Surrogate-model predictions

Formula; Method; Interface separation energy [J/m^2]
3C-Ag(110) deposited on rhombohedral perovskite LaCuO3(11-20); ML-predicted r2SCAN+rVV10; 1.6